Calculated results with some random noise added

approximate r2SCAN predicts that interstitial vanadium diffusion in Si (Fd-3m, No. 227) (diamond-cubic, doubly positive, unpaired electrons: 3) has a migration barrier for 3D percolation of 1.2 eV. approximate r2SCAN gives Ta_{i} diffusion in AlAs (F-43m, No. 216) (zinc-blende, doubly positive, unpaired electrons: 3) (remark: If the spin changes on the way, to 1 unpaired electrons, the barrier in r2SCAN could be as low as 2.27 eV; If the spin changes on the way, to 1 unpaired electrons, the barrier in HSE06 could be as low as 2.34 eV) a migration barrier for 3D percolation of 1.86 eV. approximate r2SCAN gives Sb migration by the interstitial mechanism in La2O3 (P-3m1) (hexagonal, charge +5) an E_m in the (0 0 1) plane of 2.07 eV. approximate r2SCAN gives vacancy-assisted diffusion of substitutional Si on Ta sites in TaN (P-6m2, No. 187) (WC-type) an E_m in the (0 0 1) plane of 3.44 eV.